However they are worded, all statements below give machine-learned estimates of the named method's results, not calculations or measurements. Some random noise has been added.

With exchange and correlation described by surrogate r2SCAN, the interfacial dopant segregation energy for an extra C atom between lattice sites where SrSi meets Si(110) (remark: an idealized interface) is -2.29 eV.
The value we adopt for the surrogate r2SCAN+rVV10 relaxed work of adhesion of the Rh(111)/In2O3(0001) (corundum structure) stack with F at a coverage of 1/2 ML between the layers (remark: this method failed a lab check: a work of adhesion's change between two substrates) is 1.5 J/m2.
We report the surrogate r2SCAN work of separation for a layer of Hf(0001) on a substrate of CoSi(001) (FeSi structure) with F at a coverage of 1/2 ML sandwiched between them (remark: not checked against measurements) as about 2.7 J/m².
Surrogate HSE06 predicts the interstitial binding energy (relative to the existing neutral cluster and a distant neutral interstitial, positive if bound) for germanium containing a single Au interstitial attached to a vacancy whose nearest neighbours include four As to be 3.0 eV.
Using surrogate r2SCAN, we find that the work of adhesion (energy per area to part the interface into relaxed surfaces, leaving the impurity where the energy is lower) for Os(0001) in contact with VB(111) (CrB structure) across an interface containing N impurities at 6.7e14 cm⁻² (remark: not checked against measurements) is about 2.8 J/m2.
In the surrogate r2SCAN description of interstitial B at the junction of ScNi2Ga and Ge(001) (remark: an idealized interface), the best-site segregation energy is -2.42 eV.
The value we adopt for the surrogate HSE06 neutral-state binding energy of the first-neighbour pair formed by Te on the O sublattice and a single S interstitial in SrTiO3 is 0.92 eV.
Applied to a complex of Si occupying one Ga site and an interstitial Ta atom at nearest-neighbour separation in zinc-blende GaP, surrogate HSE06 gives the association energy (energy released on pairing, with all species neutral) as 0.0 eV.
The short answer is that the surrogate HSE06 binding energy (energy released when two neutral defects form a neutral pair) for the Cr interstitial with O on the Sb sublattice as its nearest neighbour in GaSb (F-43m) is 2.3 eV.
